| Compound | Symmetry | System | Functional | Remark | Result |
|---|---|---|---|---|---|
| sodium yttrium sulfide (NaYS₂) | P4/mmm, no. 123 | - | ML-HSE06 with spin-orbit coupling | - | predicted energy band gap 2.8 eV |
| amorphous Ni53Si23Ge24 | - | - | ML-r²SCAN | a learned potential made the glass | mass density ρm 7.1 g/cc |
| BiSc0.5In0.5O3/KTaO3 on NdScO3(001) | - | - | an ML model of a dielectric-dependent hybrid with spin–orbit coupling | this method failed a lab check | VBO (first layer − the second layer) 0.8 eV |
| PtZrO₄ | I4₁md, no. 109 | - | ML-r2SCAN, quasi-harmonic to first order | - | direction-averaged linear expansion coefficient αL(300 K) computed with the r2SCAN functional 2 10⁻⁶/K |
| Pb(100)/LaBO₃(101) interface | - | - | ML-r2SCAN+rVV10 with HSE06 band edges | this method failed a lab check | ΦBn 3.0 eV |
| Ni₃In/amorphous HfO₂ stack | - | - | ML-r²SCAN | a learned potential made the glass; this method failed a lab check | effective workfunction Φ_eff 4.1 eV |
| SrF₂(110) on top of MgWO₄(010) | - | - | ML-r2SCAN+rVV10 | this method failed a lab check | work of separation per unit area 0.7 J/m^2 |
| platinum (Pt) | Fm3̄m, no. 225 | dilute In impurity | ML-r²SCAN | - | solution energy relative to the elemental solute -1.7 eV |